Properties predicted by machine learning for materials that may not exist (not simulated directly).

BeCdNaScSe₅Zn (Pm) | ML-DFT-r2SCAN | shear modulus 23 GPa
Y4CrGa2Fe2Co4 (P1) | ML-DFT-r2SCAN | plasma frequency 1.7 eV
CaSi on AlSb(001) | ML-DFT-r2SCAN | interface energy -0.2 J/m²
W(110)–TeO₂(101) interface | ML-r2SCAN+rVV10 with HSE06 band edges | electron barrier 1.9 eV
Si₃₃La₄Al₂.₈O₂₈.₃N₃₁.₉ glass | ML-r2SCAN+rVV10 (remark: a learned potential made the glass) | Young's modulus 151 GPa
HfO₄Sr₂ (P4₃22), Sr vacancy (V(Sr)) diffusion, ion charge: 2, path: the easiest | ML-r2SCAN on a learned potential's paths | migration barrier 1.1 eV
O₅Rb₄Sb (C2) | ML-DFT-r2SCAN | hole mass 14 m_e
amorphous P62Si18Ge15La5 oxynitride with 22% N | ML-r2SCAN+rVV10 (remark: a learned potential made the glass) | formation energy -2.1 eV/atom